| Compound | Symmetry | Case | Method | E_vac − E_VBM [eV] |
|---|---|---|---|---|
| magnesium orthotitanate(0 0 1) | Pnma | - | ML-r2SCAN | 6.99 |
| Sb3Se7F(1 0 0) | Pmmn | - | ML-r2SCAN | 5.59 |
| GdY2N3(01-13) | P-3m1 | - | ML-r2SCAN | 3.22 |
| MgTiN2(10-14) | R-3m | - | ML-r2SCAN | 4.27 |
| K2NaCo(CN)6(1 1 -1) | P2_1/c | - | ML-PBEsol | 7.36 |
| Ca3Ti2Sn6O19 | Cmc21 | (100) surface | ML-r2SCAN | 6.42 |
| Li2ZnSnS4(0 1 0) | Pc | - | ML-r²SCAN+rVV10 | 6.49 |
| iron vanadate(1 1 0) | I-4 | - | ML-r2SCAN | 8.00 |
| sodium yttrium oxide(10-14) | R-3m | - | ML-r²SCAN+rVV10 | 4.67 |
| LuAl3C3(0 1 1) | Pnma | - | ML-r²SCAN+rVV10 | 4.06 |
| Ca6GeN2O(0 1 0) | Pmn2_1 | - | ML-r2SCAN | 1.99 |
| Rb2SiGe5O13(1 1 0) | Fm-3m | - | ML-r²SCAN+rVV10 | 5.97 |
| CsMgPS4 | P21/m | (001) surface | ML-r²SCAN+rVV10 | 4.22 |
| Ge2Se2ClBr | P2/m | (001) surface | ML-r²SCAN+rVV10 | 6.40 |
| magnesium bromide chloride(0 0 1) | Pnma | - | ML-r2SCAN | 7.81 |
| Tl2SiTe3 | Pnma | (013) surface | ML-r²SCAN+rVV10 | 4.67 |
| Cu2SiTe2Se | Cc | (010) surface | ML-r²SCAN+rVV10 | 4.99 |
| LaY3Te6(3 0 -1) | P2_1/m | - | ML-r²SCAN+rVV10 | 5.43 |
| Sn4Si2Se3S5 | P1 | (101) surface | ML-r²SCAN+rVV10 | 5.49 |
| KTaI6(01-12) | R-3 | - | ML-r²SCAN+rVV10 | 6.30 |
| K3AgSn3Se8(1 1 0) | P4/nbm | - | ML-r²SCAN+rVV10 | 4.05 |
| CdZnTa4O12 | Cmmm | (010) surface | ML-r2SCAN | 7.53 |
| Sc2SbNSe3 | P-3m1 | (0001) surface | ML-r²SCAN+rVV10 | 5.67 |
| PtRuBi8F24(0 1 0) | Amm2 | - | ML-r²SCAN+rVV10 | 5.18 |